Estimated by a model fitted to DFT

Interstitial Pt diffusion in β-gallium oxide (+4 charge state) was studied in ML-r2SCAN meta-GGA, where its migration barrier equals 1.73 eV. Interstitial Cu next to interstitial Li in diamond cubic Si in Fd-3m was studied in ML-HSE06 hybrid DFT (remark: shallow levels aren't counted), where its ε(2+/+) − Ev equals 0.6 eV.